Machine-learning estimates, not calculations

formula & functional & remark & ideal work of separation (W$_{sep}$) [J/m2] \\
\hline
tetragonal SrGa$_4$ (112) deposited on rutile-type IrO$_2$ (110) & ML-predicted r2SCAN+rVV10 & - & 2.97 \\
cubic FeCo (110) deposited on orthorhombic La$_2$TiO$_5$ (001) & ML-predicted r2SCAN+rVV10 & this method failed a lab check: work of separation & 1.48 \\